Learned estimates of DFT results for materials that may not exist (not first-principles results):

We ran ML-HSE06 on the (100) surface of LaAlN2 in I-42d (from the bulk band edges) and found that its valence band maximum below the vacuum level is 4.24 eV.
When the In(101)–NiSi(111) interface is calculated with ML-r2SCAN+rVV10 (remark: this method failed a lab check), the work of separation W_sep is 1.83 J/m².
We ran ML-r2SCAN with HSE06 band edges on PdGa5/Ge(100) (remark: this method failed a lab check) and found that its n-type Schottky barrier height is 0.65 eV.
When (Sr,U)Ox-inserted amorphous SiO2/HfO2 (inserted cations: 75% Sr, 25% U) is calculated with ML-r2SCAN (remark: a learned potential made the glass; this method failed a lab check; the HfO2 is largely crystalline), the threshold voltage shift is -0.749 V.
When Hf2Ir3Pt9 in Cmcm is calculated with ML-r2SCAN, the predicted VBM–CBM gap is 0.00 eV.
We ran ML-r2SCAN on Ta2V12B2Mo13 in Ama2, no. 40 and found that its incompressibility is 246 GPa.
We ran ML-HSE06 on BaCa3(CO3)4 in R32, no. 155 and found that its high-frequency dielectric constant is 2.56.
We ran ML-DD-RSH-CAM on an interstitial H atom (H_i) in SrMgGe in Pnma, no. 62 (remark: further charges may be stable) and found that its (0/−1) acceptor level above the valence band is 0.06 eV.
We ran ML-r2SCAN on Mg5In6Sn in Immm and found that its predicted VBM–CBM gap is 0.00 eV.
When an IrGeSe(010) slab in P21/c, no. 14 (from the bulk band edges) is calculated with ML-HSE06, the valence band maximum below the vacuum level is 5.72 eV.
We ran ML-r2SCAN with HSE06 band edges on Zr3Ir/AlGaN2(0001) (remark: this method failed a lab check) and found that its n-type Schottky barrier height is 0.95 eV.
We ran ML-r2SCAN+U on CuPtP2O7 in C2/c, no. 15 and found that its predicted VBM–CBM gap is 1.37 eV.
When RhPb on ZnO(0001) is calculated with ML-r2SCAN with HSE06 band edges (remark: this method failed a lab check), the n-type Schottky barrier height is -0.52 eV.
We ran ML-r2SCAN on In3TaTe4 in I-43m, no. 217 (T = 300 K) and found that its monoisotopic lattice thermal conductivity is 0.35 W m⁻¹ K⁻¹.
We ran ML-r2SCAN+rVV10 on rhombohedral AlF3(01-12)/monoclinic In2Ge2O7(110) (remark: this method failed a lab check) and found that its work of separation W_sep is 1.00 J/m².
We ran ML-r2SCAN+U on a Ca2CoSeO6(101) slab in P21/c, no. 14 (from the bulk band edges) and found that its valence band maximum below the vacuum level is 5.11 eV.
When Sr3Co2O4Cl2 in I4/mmm, no. 139 is calculated with ML-HSE06, the high-frequency dielectric constant is 3.83.
We ran ML-r2SCAN+rVV10 on amorphous Fe31Ge26Si25Te18 oxide (remark: a learned potential made the glass) and found that its tensile modulus is 56 GPa.
We ran ML-r2SCAN on a Zr5TaGe4(111) slab in P4/m, no. 83 and found that its work function φ is 4.10 eV.
We ran ML-HSE06 on a La2MgZnBi2Pt2O12(110) slab in Cmce, no. 64 (from the bulk band edges) and found that its valence band maximum below the vacuum level is 5.52 eV.
When CaZn3ScGaO7 in Cmm2, no. 35 is calculated with ML-r2SCAN, the predicted VBM–CBM gap is 2.46 eV.
When Hf2CuSb3 in P-4m2 is calculated with ML-r2SCAN, the predicted VBM–CBM gap is 0.00 eV.
We ran ML-r2SCAN on BaTi3Sn8Pd2 in Pca21 and found that its incompressibility is 75 GPa.
We ran ML-r2SCAN on the (001) surface of Y2S3 in Pnma and found that its specific surface energy is 0.78 J/m².